Estimated by a model fitted to DFT

Calculations on a complex of substitutional molybdenum on the hafnium sublattice and strontium in place of one hafnium atom in monoclinic HfO2 with surrogate HSE06 yield a complex binding energy, Mo_Hf(+2) + Sr_Hf(0) → Mo_Hf–Sr_Hf(+2) of 0.23 eV.
With ML-predicted HSE06, we obtain for a complex of Ge on the C sublattice and substitutional Sc on the C site at nearest-neighbour separation in diamond an equilibrium binding energy at the valence band's top of 1.98 eV.
Calculations on a complex of Mg substituting for C and Mo substituting for Si in 4H-SiC with ML-HSE06 yield a binding energy associated with Mg_C(+1) + Mo_Si(+1) → Mg_C–Mo_Si(+2) of 1.57 eV.
With ML-predicted HSE06, we obtain for interstitial Co next to interstitial Ga in monoclinic Ga2O3 a charge-conserving binding energy for Co_i(+2) + Ga_i(+3) → Co_i–Ga_i(+5) of -1.63 eV.